Rough figures, taken from calculations and perturbed at random

Formula	Space group	Case	Theory	Remark	Result
alpha-quartz SiO2	P3221	C at a site normally held by O and the As-on-Si substitution on neighbouring sites	approximate HSE06	As_Si–C_O can rearrange into a lower defect	binding energy of the neutral pair 3.13 eV
sinoite (Si2N2O)	-	F occupying one O site as a nearest neighbour of an empty O lattice site	approximate HSE06	-	binding energy (positive if they attract) (F_O(-1) + v_O(-1) → F_O–v_O(-2)) 0.3 eV
monoclinic HfO2	-	aluminum atom occupying a hafnium site paired with an In_Hf substitution	approximate HSE06	the host may rearrange around Al_Hf–In_Hf(+1); a lower state of Al_Hf–In_Hf(+1) may be missing; the host may rearrange around Al_Hf–In_Hf(0)	energy of the +1/0 transition above the valence band top 0.59 eV
hexagonal La2O3	-	nearest-neighbour pair of substitutional N on the O site and Si on the La sublattice	approximate HSE06	N_O–Si_La(+6) may not be converged; the host may rearrange around N_O(+5); N_O(+5) may not be converged	binding energy of the pair in charge state +6 0.94 eV
rutile SnO2	P42/mnm	complex of a vacancy on the O sublattice and the O monovacancy at nearest-neighbour separation	approximate HSE06	-	binding energy of the complex formed via v_O(+1) + v_O(+1) → v_O–v_O(+2) 1.53 eV
zinc-blende CdTe	-	complex of a vacancy on the Te sublattice and a single Cd vacancy at nearest-neighbour separation	approximate HSE06	-	reaction energy gain for v_Cd(0) + v_Te(+2) → v_Cd–v_Te(+2) 0.6 eV
4H-SiC	-	single C vacancy as a nearest neighbour of the V_C defect	approximate HSE06	-	defect-pair binding energy for v_C(0) + v_C(+1) → v_C–v_C(+1) 1.6 eV
InGaZnO4	P2/m	complex of a Ga atom occupying a Zn site and substitutional W on the In sublattice, an ordered alloy	approximate HSE06	-	reaction energy gain for Ga_Zn(+1) + W_In(+2) → Ga_Zn–W_In(+3) -0.07 eV